ML-r2SCAN predicts that the (001) surface plane of Sr3Ag2In9 (Immm, #71) has a work function Φ of 3.4 eV.
ML-HSE06 gives the (40-3) surface plane of Sn(PO4)F (C2/m, #12) (from the bulk band edges) an ionization energy of 10.5 eV.
ML-r2SCAN predicts that amorphous Zr80Al20 oxynitride with 18% N (remark: a learned potential made the glass) has a zero-frequency dielectric constant of 23.
ML-r2SCAN predicts that Hf2Cu (I4/mcm) has a r2SCAN plasma frequency of 3.0 eV.
ML-r2SCANh predicts that RbCa23Zr3TaO32 (Amm2, #38) has an estimated VBM–CBM gap of 5.1 eV.
ML-r2SCAN and r2SCAN+rVV10 gives NbS4 (C2/c, #15) a total (electronic + ionic) dielectric constant of 7.
ML-r2SCAN gives Sc8In2Ga (R-3) a modulus of rigidity of 36 GPa.
ML-r2SCAN with HSE06 band edges gives Er3Si5 in contact with diamond(001) (remark: this method failed a lab check; 4f levels left out) a ΦBn of 4.4 eV.
ML-r2SCAN gives TaAl8Rh2WAu (Fdd2) an estimated VBM–CBM gap of 0.0 eV.
an ML model of a dielectric-dependent hybrid + SOC gives the junction between SrZrO3 and KNb0.5Ta0.5O3 grown on SmScO3(001) (remark: this method failed a lab check) a ΔEc (second layer relative to the first layer) of -2.2 eV.
ML-r2SCAN+rVV10 predicts that 1L GaSe/Ag(100) has an unrelaxed work of separation W_sep of 0.5 J/m².
ML-RPBE gives the (100) surface plane of BaMg9Zn2 (I41/amd, #141) an energy of nitrogen adsorption with the revised Perdew–Burke–Ernzerhof (RPBE) functional of -0.8 eV.